These notes report only estimates from a machine-learned model of what the named methods would give, not calculations or measurements. Some random noise has been added.

For β-Si3N4 with one vanadium atom in place of a host Si atom sitting right next to the N vacancy (remark: all defects neutral), we find the estimated HSE06 defect-defect binding energy to be about 2.1 eV.
Using estimated r2SCAN, we find that the segregation energy (final minus initial energy as the dopant leaves the semiconductor interior for the best interface site) for the Cl interstitial at the interface of SiGe(001) with an overlayer of TaSn2 (remark: an idealized interface) is about -2.40 eV.
Result for Pt at an interstitial site in the first coordination shell of substitutional As on the Te site in ZnTe (remark: all defects neutral), estimated HSE06 level, defect-defect binding energy: 2.18 eV.
In the estimated r2SCAN+rVV10 description of Cr(110) deposited over F impurities at 2.1e14 cm⁻² on Y2SiO5(001) (X2 oxyorthosilicate structure) (remark: this method failed a lab check: a work of adhesion's change between two substrates), the relaxed separation work is 1.19 J/m².
The estimated HSE06 number for the association energy (energy released on pairing, with all species neutral) of the nearest-neighbour pair of Sn at a site normally held by W and Cr on the W sublattice in bulk 2H-WSe2 is 0.86 eV.
If you need the relaxed work of separation (impurity left on the energetically preferred surface) for Sn(100) on CuAl2-type Mo2B(101) with an amount of S equivalent to 2/3 ML trapped beneath the film (remark: this method has passed no lab check, and failed one on pairs that react), estimated r2SCAN+rVV10 gives 0.52 J/m2.
Note on the first-neighbour pair formed by Hf on the Si sublattice and the Pd-on-Ge substitution in SiGe, ordered as zinc blende (the real alloy is random): neutral complex binding energy with estimated HSE06 is 1.6 eV.
Note that the estimated HSE06 incremental interstitial binding energy for interstitial N added to a single Ge4V defect in Si (remark: all defects neutral) is 3.0 eV.
Property: binding energy (drop in energy from two distant neutral defects to one neutral pair); system: a single Ti interstitial next to the P_Sc substitutional defect in bixbyite Sc2O3; estimated HSE06 value: 3.10 eV.
Within estimated HSE06, the neutral-pair binding energy for Sn on the Al sublattice in the first coordination shell of C substituting for O in Al2O3 (C2/m) comes to about 3.2 eV.
